Predictions of a model fitted to DFT for real and hypothetical materials

Within ML-r2SCAN+rVV10, BaSe3(001) [P-42_1m] with a SrO(100) [Fm-3m] overlayer, lattice match 2 (remark: this method failed a lab check) is found to have a work of separation W_sep of 0.3 J m⁻².
VH2(111) [Fm-3m] with a Ga2O3(0001) [R-3c] overlayer was studied in ML-r2SCAN+rVV10 (remark: this method failed a lab check), where its work of separation W_sep equals 1.1 J m⁻².
Within ML-r2SCAN+rVV10, Pm-3m NiAl(110) on P42/mnm NiF2(100) (remark: this method failed a lab check) is found to have a work of separation W_sep of 1.0 J m⁻².
Na3OCl(100) [Pm-3m] with a TiO2(110) [P4_2/mnm] overlayer was studied in ML-r2SCAN+rVV10 (remark: this method failed a lab check), where its work of separation W_sep equals 1.5 J m⁻².
Within ML-r2SCAN+rVV10, P-4m2 CdZnTe2(100) [zincblende (110)] on I41/a CaMoO4(001) (remark: this method failed a lab check) is found to have a work of separation W_sep of 0.3 J m⁻².
Within ML-r2SCAN+rVV10, P63mc CdSe(11-20) on R-3m Ge4As2Te7(0001) (remark: this method failed a lab check) is found to have a work of separation W_sep of 0.3 J m⁻².
Si3N4(10-10) [P6_3/m] with a LaOCl(001) [P4/nmm] overlayer, lattice match 2 was studied in ML-r2SCAN+rVV10 (remark: this method failed a lab check), where its work of separation W_sep equals 0.6 J m⁻².
Pd4S(001) [P-42_1c] with an AlAs(110) [F-43m] overlayer was studied in ML-r2SCAN+rVV10 (remark: this method failed a lab check), where its work of separation W_sep equals 2.5 J m⁻².
Within ML-r2SCAN+rVV10, SrSnF6(10-10) [R-3] with a Ta4AlC3(0001) [P6_3/mmc] overlayer (remark: this method failed a lab check) is found to have a work of separation W_sep of 2.4 J m⁻².
Within ML-r2SCAN+rVV10, YAlO3(110) [Pnma] with a TaB2(10-11) [P6/mmm] overlayer (remark: this method failed a lab check) is found to have a work of separation W_sep of 1.4 J m⁻².
Pnma Sr2Sn(001) on Fddd InOF(011) was studied in ML-r2SCAN+rVV10 (remark: this method failed a lab check), where its work of separation W_sep equals 1.8 J m⁻².
Within ML-r2SCAN+rVV10, LaTaO4(100) [P2_1/c] with a KNbO3(010) [Amm2] overlayer (remark: this method failed a lab check) is found to have a work of separation W_sep of 1.0 J m⁻².